A fitted model's guesses for known or invented materials.

YVO4 [I41/a, no. 88], vacant vanadium site (Va_V) by ML-r²SCAN with HSE06 band edges (remark: further charges may be stable) => transition level above valence band (0/-1) 2.55 eV
Cu2CaF6 [Pnnm, no. 58] by ML-r2SCAN => formation energy -2.59 eV/atom
amorphous Si20Ga8Se72 by ML-r²SCAN+D3 (remark: a learned potential made the glass) => formation energy -0.33 eV/atom
C2221 Y3TaO7(010) on Fm-3m Co2MnGa(100), fit 2 by ML-r²SCAN+rVV10 (remark: this method failed a lab check) => work of separation 1.56 J/m²
Sb4ZnAs2 [Pmm2] by ML-r2SCAN => bulk modulus 42.7 GPa
ScNi7Pt56 [Fm-3m], (111) surface by ML-RPBE => adsorption energy of H by RPBE -0.43 eV
amorphous As25Ge28Te25Se22 by ML-r²SCAN with HSE06's shift (remark: a learned potential made the glass; this method failed a lab check) => predicted Tauc gap 0.79 eV
CuAu2O4 [I41/a] by ML-r²SCAN+U => mean electron effective mass 3.5 m_e
BaBi3MoN5O13 [C2/m, no. 12], (110) slab, from the bulk band edges by ML-HSE06 => ionization energy 6.08 eV
In4C4PH12BrF12 [Cm, no. 8] by ML-r2SCAN => shear modulus 18.4 GPa
Fr3IO5 [Cmcm, no. 63], Cl-on-O substitution (Cl_O) by ML-HSE06 (remark: further charges may be stable) => transition level above valence band (0/-1) 2.32 eV
Hg0.625Mg0.375Te/CdTe on In0.5625Al0.4375Sb(001) by ML-HSE06 + spin-orbit coupling (remark: this method failed a lab check) => hole barrier from the first layer into the second 0.08 eV
ZnSe2O5 [Pbcn, no. 60], N-on-O substitution (N_O) by ML-HSE06 (remark: further charges may be stable) => transition level above valence band (0/-1) 1.14 eV
CrAgAl2 [P4/mmm, no. 123], (110) slab by ML-r2SCAN => surface energy 1.30 J/m2
SrP2O6 [P21/c, no. 14], (010) slab, from the bulk band edges by ML-HSE06 => ionization energy 10.32 eV
Ni2Rh3In [Cmmm, no. 65] by ML-r2SCAN => plasma frequency 4.32 eV